Surrogate-model predictions

Calculations on monoclinic MoO2(010)/PbTe(100) with ML-predicted r2SCAN+rVV10 (remark: this method failed a lab check: work of separation) yield a W_sep of 0.5 J m-2. Calculations on Nd(0001)/NiGe(001) with ML-predicted r2SCAN+rVV10 yield a W_sep of 2.92 J m-2. With ML-predicted r2SCAN+rVV10, we obtain for P4/nmm Ta2Se(001) on P63mc PbI2(0001) [4H polytype] (remark: this method failed a lab check: work of separation) a W_sep of 0.26 J m-2. Calculations on YB4(001)/MoC(10-10) with ML-predicted r2SCAN+rVV10 yield a W_sep of 3.33 J m-2. Calculations on CaO(100)/FeBO3(10-11) with ML-predicted r2SCAN+rVV10 yield a W_sep of 1.33 J m-2. With ML-predicted r2SCAN+rVV10, we obtain for Cs2PbCl6(110)/BaGeF6(10-10) a W_sep of 0.14 J m-2. Calculations on ErMg(100)/Cu2CdSnS4(001) with ML-predicted r2SCAN+rVV10 (remark: this method failed a lab check: work of separation) yield a W_sep of 3.71 J m-2. Calculations on Fd-3m Bi2Ir2O7(100) on P4/mbm KAlF4(001) with ML-predicted r2SCAN+rVV10 (remark: this method failed a lab check: work of separation) yield a W_sep of 0.8 J m-2. Calculations on NdRhO3(100)/Sr2Ge(001) with ML-predicted r2SCAN+rVV10 yield a W_sep of 2.53 J m-2. Calculations on Pm-3m CsPbBr3(110) on F-43m ZnTe(110) with ML-predicted r2SCAN+rVV10 yield a W_sep of 0.3 J m-2. With ML-predicted r2SCAN+rVV10, we obtain for BaAg2(011)/K2SO4(100) (remark: this method failed a lab check: work of separation) a W_sep of 0.65 J m-2. Calculations on CaMg2As2(0001)/BaHCl(001) with ML-predicted r2SCAN+rVV10 yield a W_sep of 0.29 J m-2. Calculations on RuGa2(010)/Zn2V2O7(110) with ML-predicted r2SCAN+rVV10 yield a W_sep of 1.04 J m-2. Calculations on InP(110)/CuBr(110) with ML-predicted r2SCAN+rVV10 yield a W_sep of 1.06 J m-2. Calculations on Pt(110)/PtTe2(0001) with ML-predicted r2SCAN+rVV10 yield a W_sep of 2.12 J m-2. With ML-predicted r2SCAN+rVV10, we obtain for NdTe(100)/Ti3B4(001) a W_sep of 1.65 J m-2. Calculations on Be(0001)/RbYS2(0001) with ML-predicted r2SCAN+rVV10 (remark: this method failed a lab check: work of separation) yield a W_sep of 0.38 J m-2. With ML-predicted r2SCAN+rVV10, we obtain for WSe2(0001)/Ba3MgNb2O9(01-11) a W_sep of 0.53 J m-2. Calculations on Fm-3m Co(100) on P63mc PbI2(0001) with ML-predicted r2SCAN+rVV10 (remark: this method failed a lab check: work of separation) yield a W_sep of 0.83 J m-2. Calculations on Pm-3m Ni3Si(111) on P63/mmc Cr2AlC(0001) with ML-predicted r2SCAN+rVV10 yield a W_sep of 5.19 J m-2. Calculations on LaTe(100)/FeNi3(110) with ML-predicted r2SCAN+rVV10 yield a W_sep of 2.16 J m-2. With ML-predicted r2SCAN+rVV10, we obtain for Nb2Se(001)/TiAl(101) a W_sep of 1.86 J m-2. Calculations on P-3m1 PtTe2(0001) on R-3m KDyS2(0001) with ML-predicted r2SCAN+rVV10 (remark: this method failed a lab check: work of separation) yield a W_sep of 0.28 J m-2. Calculations on In(101) on Nb2O5(111) (B-type pentoxide structure) with ML-predicted r2SCAN+rVV10 (remark: this method failed a lab check: a work of adhesion's change between two substrates) yield a W_sep of 0.53 J m-2.